Estimates for ideal, clean interfaces

With surrogate r²SCAN+rVV10, we obtain for a P6₃/mmc Ti₂AlN (0001)/Pm3̄m LuMg (111) junction a work of interfacial separation of 2.8 J m⁻².
With surrogate r²SCAN+rVV10, we obtain for an Imma BaAg₂ (011)/Im3̄m Mo (110) junction a work of interfacial separation of 1.9 J m⁻².
With surrogate r²SCAN+rVV10, we obtain for a P6/mmm TaB₂ (101̄1)/P6₃/mmc WS₂ (0001) junction (remark: this method failed a lab check: work of separation) a work of interfacial separation of 0.4 J m⁻².
Calculations on I-42d AgInSe2(110) on Cmcm TlI(010) with surrogate r²SCAN+rVV10 yield a work of interfacial separation of 0.3 J m⁻².
With surrogate r²SCAN+rVV10, we obtain for P63/mmc AgAlO2(10-10) on Cmcm SnSe(111) a work of interfacial separation of 0.5 J m⁻².
With surrogate r²SCAN+rVV10, we obtain for a Pm3̄m YZn (100)/P6₃/mmc BaAgSb (0001) junction (remark: this method failed a lab check: work of separation) a work of interfacial separation of 0.6 J m⁻².
With surrogate r²SCAN+rVV10, we obtain for a P2₁/m MoTe₂ (001)/Fm3̄m PbSe (110) junction (remark: this method failed a lab check: work of separation) a work of interfacial separation of 0.4 J m⁻².
Calculations on a Pm3̄m BaMoO₃ (110)/P3̄m1 Ta₂C (011̄1) junction with surrogate r²SCAN+rVV10 yield a work of interfacial separation of 2.5 J m⁻².
Calculations on an I4/mcm Hf₂Si (101)/P6₃/mmc C (0001) junction with surrogate r²SCAN+rVV10 yield a work of interfacial separation of 1 J m⁻².
With surrogate r²SCAN+rVV10, we obtain for P213 PdGa(100) on I41md TaAs(001) a work of interfacial separation of 3.9 J m⁻².
With surrogate r²SCAN+rVV10, we obtain for a Pm3̄m YbIn (110)/Pm3̄n Mo₃Ga (100) junction a work of interfacial separation of 2.8 J m⁻².
With surrogate r²SCAN+rVV10, we obtain for P-6m2 MoC(11-20) on P-6m2 NbN(10-10) a work of interfacial separation of 3 J m⁻².